# ML estimates

According to ML-r2SCAN with HSE06's shift, amorphous NbYZrScOx (Nb:Y:Zr:Sc = 39:26:19:16) (remark: a learned potential made the glass; this method failed a lab check) has a predicted Tauc bandgap E_g of 4.47 eV.
At the ML-r2SCAN with HSE06's shift level, amorphous Si63Nb17Y17La3 oxynitride with 18% N (remark: a learned potential made the glass; this method failed a lab check) shows a predicted Tauc bandgap E_g of 3.97 eV.
According to ML-r2SCAN with HSE06's shift, amorphous Si49P28Mo13B10 oxide (remark: a learned potential made the glass; this method failed a lab check) has a predicted Tauc bandgap E_g of 4.41 eV.
According to ML-r2SCAN with HSE06's shift, amorphous Ge16Sn56S28 (remark: a learned potential made the glass; this method failed a lab check) has a predicted Tauc bandgap E_g of 0.27 eV.